ML estimates.

hexagonal Ru<sub>4</sub>RhBa (space group #187) was studied in ML-r2SCAN meta-GGA, where its plasmonic figure of merit −ε′/ε″ at 633 nm equals 0.33.

Within ML-r2SCAN meta-GGA, trigonal Os<sub>2</sub>Mo<sub>3</sub>Zn<sub>11</sub>Nb<sub>42</sub>Sc<sub>10</sub> (space group #156) is found to have a plasmonic figure of merit −ε′/ε″ at 633 nm of 0.22.

Within ML-r2SCAN meta-GGA, orthorhombic In<sub>3</sub>Sc<sub>4</sub>Ca<sub>2</sub> (space group #64) is found to have a plasmonic figure of merit −ε′/ε″ at 633 nm of 0.29.

Within ML-r2SCAN meta-GGA, orthorhombic Mo<sub>3</sub>Ti<sub>2</sub>Sb<sub>3</sub> (space group #72) is found to have a plasmonic figure of merit −ε′/ε″ at 633 nm of 0.00.

rhombohedral In<sub>3</sub>NbPd<sub>2</sub>Sc<sub>3</sub> (space group #148) was studied in ML-r2SCAN meta-GGA, where its plasmonic figure of merit −ε′/ε″ at 633 nm equals 0.11.

Within ML-r2SCAN meta-GGA, Sr2Ir4Al3 (space group Cmce) is found to have a plasmonic figure of merit −ε′/ε″ at 633 nm of 0.16.

cubic Bi<sub>3</sub>Y<sub>3</sub>O<sub>11</sub> (space group #201) was studied in ML-r2SCAN meta-GGA, where its plasmonic figure of merit −ε′/ε″ at 633 nm equals 0.01.

Within ML-r2SCAN meta-GGA, tetragonal Mg<sub>4</sub>As<sub>5</sub>Ga (space group #123) is found to have a plasmonic figure of merit −ε′/ε″ at 633 nm of 1.02.

Within ML-r2SCAN meta-GGA, orthorhombic Rh<sub>3</sub>Pt<sub>33</sub>Fe<sub>2</sub>In<sub>3</sub> (space group #47) is found to have a plasmonic figure of merit −ε′/ε″ at 633 nm of 0.60.

Within ML-r2SCAN meta-GGA, Sc3Al3Pd2Rh16 (space group R-3m) is found to have a plasmonic figure of merit −ε′/ε″ at 633 nm of 0.47.

Within ML-r2SCAN meta-GGA, orthorhombic AlMn<sub>2</sub>Sr (space group #44) is found to have a plasmonic figure of merit −ε′/ε″ at 633 nm of 0.15.

monoclinic Ag<sub>9</sub>Mg<sub>3</sub>Sr (space group #12) was studied in ML-r2SCAN meta-GGA, where its plasmonic figure of merit −ε′/ε″ at 633 nm equals 2.75.

CoMg4Au5 (space group P4/mmm) was studied in ML-r2SCAN meta-GGA, where its plasmonic figure of merit −ε′/ε″ at 633 nm equals 1.30.

orthorhombic Ni<sub>3</sub>ZrMg<sub>3</sub> (space group #65) was studied in ML-r2SCAN meta-GGA, where its plasmonic figure of merit −ε′/ε″ at 633 nm equals 0.20.

Within ML-r2SCAN meta-GGA, tetragonal IrTa<sub>8</sub> (space group #139) is found to have a plasmonic figure of merit −ε′/ε″ at 633 nm of 0.23.

Within ML-r2SCAN meta-GGA, monoclinic Sc<sub>6</sub>CP<sub>2</sub>Se<sub>3</sub> (space group #12) is found to have a plasmonic figure of merit −ε′/ε″ at 633 nm of 0.01.

hexagonal Ga<sub>3</sub>Rh<sub>2</sub>Y (space group #191) was studied in ML-r2SCAN meta-GGA, where its plasmonic figure of merit −ε′/ε″ at 633 nm equals 0.21.

Within ML-r2SCAN meta-GGA, orthorhombic Ba<sub>6</sub>GeIn<sub>5</sub> (space group #65) is found to have a plasmonic figure of merit −ε′/ε″ at 633 nm of 0.48.

monoclinic Au<sub>11</sub>MgSr (space group #12) was studied in ML-r2SCAN meta-GGA, where its plasmonic figure of merit −ε′/ε″ at 633 nm equals 1.23.

rhombohedral W<sub>15</sub>Mo<sub>3</sub>Cr<sub>13</sub>Hf<sub>2</sub> (space group #166) was studied in ML-r2SCAN meta-GGA, where its plasmonic figure of merit −ε′/ε″ at 633 nm equals 0.01.

Nb4C2BiTl (space group P-6m2) was studied in ML-r2SCAN meta-GGA, where its plasmonic figure of merit −ε′/ε″ at 633 nm equals 0.09.

orthorhombic Ni<sub>5</sub>VTi<sub>6</sub> (space group #65) was studied in ML-r2SCAN meta-GGA, where its plasmonic figure of merit −ε′/ε″ at 633 nm equals 0.05.

rhombohedral Sn<sub>2</sub>RuLa (space group #166) was studied in ML-r2SCAN meta-GGA, where its plasmonic figure of merit −ε′/ε″ at 633 nm equals 0.02.

tetragonal Sn<sub>2</sub>Mg<sub>6</sub>Ba (space group #123) was studied in ML-r2SCAN meta-GGA, where its plasmonic figure of merit −ε′/ε″ at 633 nm equals 0.40.